Approximate values from a learned model (not calculations)

With an ML model of a dielectric-dependent hybrid with spin–orbit coupling, we obtain for β-Al1.25In0.25Ga0.5O3/β-Al1.5Ga0.5O3 on β-AlIn0.5Ga0.5O3(010) (remark: this method failed a lab check) a conduction band step from the first layer to the second layer of 0.68 eV.

With ML-GW (G0W0@r2SCAN), we obtain for Bi<sub>2</sub>Mg<sub>4</sub>O<sub>9</sub> in P-3c1 an estimated E<sub>gap</sub> of 3.26 eV.

Calculations on a Zn-for-Cu substitution in Cu<sub>3</sub>VSe<sub>4</sub> in P-43m with ML-HSE06 (remark: further charges may be stable) yield a (0/1−) level relative to the valence band maximum of 0.96 eV.

Calculations on a Mo<sub>3</sub>FeB<sub>3</sub>(011) slab in Cmcm with ML-r2SCAN yield a specific surface energy of 3.41 J/m^2.

With ML-RPBE, we obtain for a CrTiB<sub>2</sub>(210) slab in P2<sub>1</sub>/m an oxygen adsorption energy calculated with the RPBE functional of -1.74 eV.

Calculations on the Pt(001)/Y<sub>2</sub>O<sub>3</sub>(110) interface with ML-r2SCAN+rVV10 (remark: this method failed a lab check) yield a work of separation of 1.76 J/m^2.

Calculations on Fm-3m HoS(100) on F-43m BeTe(100) with ML-r2SCAN+rVV10 with HSE06 band edges (remark: this method failed a lab check; 4f levels left out) yield a φ<sub>Bn</sub> of 1.05 eV.

Calculations on a Sc<sub>2</sub>ZrAl<sub>6</sub>(100) slab in Immm with ML-r2SCAN yield a work function φ of 3.98 eV.

With ML-r2SCAN, we obtain for an Y<sub>2</sub>AlSi<sub>2</sub>(102) slab in P4/mbm a specific surface energy of 1.27 J/m^2.

With ML-HSE06, we obtain for Be<sub>6</sub>Al<sub>2</sub>O<sub>9</sub> in P31m a formation energy per atom of -2.94 eV per atom.

Calculations on Li<sub>6</sub>Ta<sub>2</sub>Cl<sub>2</sub>O<sub>15</sub> in P-1 with ML-r2SCAN (remark: without LO-TO splitting) yield a highest Γ-point phonon frequency of 1081 cm⁻¹.

With ML-r2SCAN, we obtain for BaAg<sub>2</sub>In in Fmmm an estimated E<sub>gap</sub> of 0.00 eV.